# Values estimated by a neural network for possibly hypothetical materials

[ML-r2SCAN] Au2W2O7 in P-1: high-frequency relative permittivity = 5.47
[ML-r2SCAN and HSE06] ordered Mo₀.₅W₀.₅OF in Ima2: high-frequency relative permittivity = 5.10
[ML-HSE06] (O₂)HfF₅ in Cmmm: high-frequency relative permittivity = 3.50
[ML-HSE06] BaPtSeO₆ in P312: high-frequency relative permittivity = 3.92
[ML-r2SCAN] Ra₃V₈Cu₃Bi₂O₂₉ in Cc: high-frequency relative permittivity = 4.43
[ML-HSE06] Sr₂YFeO₅ in P4̄2m: high-frequency relative permittivity = 3.79
[ML-r2SCAN and r2SCAN+rVV10] Ba₇BeBiP₉ in P2₁/m: high-frequency relative permittivity = 8.9
[ML-HSE06] H₂₁C₁₁SN₅ in P3₂21: high-frequency relative permittivity = 2.57